Li2CuScN2 [P-4m2], magnesium on the copper site by ML-DFT-HSE06 (remark: further charges may be stable) => trap level Et − Ev (−1/0) 2.30 eV
Sr3P3N7 [P2/c], N on Sr's site by ML-r²SCAN with HSE06 band edges (remark: further charges may be stable) => trap level Et − Ev (−1/0) 1.31 eV
melilite-type Ba2ZnGe2O7, nitrogen on the oxygen site by ML-r²SCAN with HSE06 band edges (remark: further charges may be stable) => trap level Et − Ev (−1/0) 2.23 eV
WS2 [P63/mmc], niobium on the tungsten site by ML-DD-RSH-CAM (remark: further charges may be stable) => trap level Et − Ev (−1/0) 0.11 eV
Rb2ZnH4 [Pnma], copper on the zinc site by ML-DD-RSH-CAM (remark: further charges may be stable) => trap level Et − Ev (−1/0) 4.11 eV
CaAl2O4 [P21/c], palladium on the calcium site by ML-r²SCAN with HSE06 band edges (remark: further charges may be stable) => trap level Et − Ev (−1/0) 4.02 eV
CsSi3BP4 [P21/m], nitrogen on the phosphorus site by ML-r²SCAN with HSE06 band edges (remark: further charges may be stable) => trap level Et − Ev (−1/0) 2.01 eV
InAl2As3 [Cc], ytterbium on the indium site by ML-r²SCAN+rVV10 with HSE06 band edges (remark: further charges may be stable) => trap level Et − Ev (−1/0) 0.62 eV
Be4SiN4 [P21/c], native nitrogen interstitial by ML-DFT-HSE06 (remark: further charges may be stable) => trap level Et − Ev (−1/0) 2.30 eV
In2TeO6 [P321], hafnium on the oxygen site by ML-r²SCAN with HSE06 band edges (remark: further charges may be stable) => trap level Et − Ev (−1/0) 3.20 eV
Ba2Sc2Se5 [Pnna], Ni on Se's site by ML-DFT-HSE06 (remark: further charges may be stable) => trap level Et − Ev (−1/0) 1.41 eV
Si [Fd-3m], substitutional selenium by ML-DFT-HSE06 (remark: further charges may be stable) => trap level Et − Ev (−1/0) 1.35 eV
RaSnAs2 [I-42d], As vacancy by ML-DD-RSH-CAM (remark: further charges may be stable) => trap level Et − Ev (−1/0) 0.45 eV
La2Hf2O7 [Fd-3m], magnesium on the lanthanum site by ML-r²SCAN with HSE06 band edges (remark: further charges may be stable) => trap level Et − Ev (−1/0) 0.84 eV
MnAlO2(BO3) [P21/c], oxygen vacancy by ML-DFT-HSE06 (remark: further charges may be stable) => trap level Et − Ev (−1/0) 2.74 eV
Li2CN2 [I4/mmm], interstitial Cu by ML-r²SCAN with HSE06 band edges (remark: further charges may be stable) => trap level Et − Ev (−1/0) 3.58 eV
Ag2Al2Te3S [C2], magnesium on the aluminum site by ML-r²SCAN+rVV10 with HSE06 band edges (remark: further charges may be stable) => trap level Et − Ev (−1/0) 0.09 eV
Tl3In3Se2S4 [C2/m], thallium antisite on the indium site by ML-r²SCAN+rVV10 with HSE06 band edges (remark: further charges may be stable) => trap level Et − Ev (−1/0) 0.41 eV
Y3BeBS7 [P63], B vacancy by ML-DFT-HSE06 (remark: further charges may be stable) => trap level Et − Ev (−1/0) 1.12 eV
Ba2HgTeO6 [Fm-3m], oxygen vacancy by ML-r²SCAN with HSE06 band edges (remark: further charges may be stable) => trap level Et − Ev (−1/0) 1.79 eV
Ag2CdGeSe4 [I-42m], silver antisite on the cadmium site by ML-r²SCAN with HSE06 band edges (remark: further charges may be stable) => trap level Et − Ev (−1/0) 0.08 eV
AgAlO2 [I-42d], aluminum antisite on the oxygen site by ML-r²SCAN with HSE06 band edges (remark: further charges may be stable) => trap level Et − Ev (−1/0) 2.42 eV
BaPF7 [P21/m], native fluorine interstitial by ML-DFT-HSE06 (remark: further charges may be stable) => trap level Et − Ev (−1/0) 2.48 eV
Mo2Se3S [P3m1], selenium vacancy by ML-DFT-HSE06 (remark: further charges may be stable) => trap level Et − Ev (−1/0) 0.90 eV